Q: What does ML-DFT (r2SCAN) give for LiPdRhO4 [#74]?
A: The average electron effective mass is 0.92 m₀.

Task: estimate the ML-HSE06 + SOC result for the Ga0.875In0.125As/Zn0.875Mg0.125S0.6875Te0.3125 heterojunction, coherently strained to (001)-oriented GaAs (remark: this method failed a lab check).
Answer: ΔE_v (In0.125Ga0.875As relative to Zn0.875Mg0.125S0.6875Te0.3125) 0.67 eV

Task: estimate the ML-r²SCAN+rVV10 with HSE06 band edges result for monoclinic tungsten trioxide-type WO3(−101) covered by Zn(0001).
Answer: n-type Schottky barrier height 0.11 eV

Q: What does ML-r²SCAN with HSE06 band edges give for an AuIn2/N-terminated diamond(110) Schottky contact (remark: this method failed a lab check)?
A: The n-type Schottky barrier height is 2.14 eV.